According to ML-HSE06+SOC, In0.6875Ga0.3125As/In0.3125Al0.6875As0.25P0.75 on In0.25Ga0.75As(001) (remark: this method failed a lab check) has a valence band step from In₀.₃₁₂₅Al₀.₆₈₇₅As₀.₂₅P₀.₇₅ to In₀.₆₈₇₅Ga₀.₃₁₂₅As of 0.72 eV. According to ML-r²SCAN, La₄Au₂O₉ [Pbcn, #60] has an ε∞ of 4.92. According to ML-RPBE, the (101) Ba₃Ga₂O₆ surface [I4/mmm, #139] has a ΔE_O (RPBE) of 2.25 eV. At the ML-r2SCAN on a learned potential's paths level, magnesium vacancy (Va_Mg) diffusion in Mg₂TePt₂SeO₁₂ [P4₂nm, #102] (ion charge: 2, path: the easiest) shows an activation barrier for hopping of 2.58 eV. According to ML-r²SCAN, the (101) surface of PbGe3S4 [Pm] has an ionization energy of 5.07 eV. At the ML-r²SCAN level, the neutral Va_Zr defect in Zr₃PaSn₄Sb₄ [Pmm2, #25] (at the Zr-rich extreme) shows an E_f of 2.81 eV. At the ML-r²SCAN level, amorphous Si59Al27B14 oxynitride with 14% N (remark: a learned potential made the glass) shows a static relative permittivity of 5.14. According to ML-r2SCAN+rVV10, F-43m GaP(111)B on P63mc GaN(0001)B, fit 4 (remark: this method failed a lab check) has a work of interfacial separation of 3.62 J m⁻². At the ML-HSE level, ScGe₂PH₄F₆ [P2₁, #4] shows a predicted band gap of 4.15 eV. At the ML-r²SCAN level, CaBi₂Al₂O₇ [I4/mmm, #139] shows a CBM effective mass of 0.39 m0. According to ML-r2SCAN with HSE06 band edges, the Zn_Hf defect in Zn₂HfO₄ [P4₃22, #95] (remark: further charges may be stable) has an acceptor ionization energy (0/1−) of 1.05 eV. According to ML-r²SCAN, the (110) surface of Zr2GeO6 [P42/mnm] has an ionization energy of 7.66 eV.